{"compound": "Cd1 Se2 Zn1(11-20) slab", "space_group": "R3m, no. 160", "system": "from the bulk band edges", "method": "ML-r²SCAN+rVV10", "electron affinity [eV]": 4.6}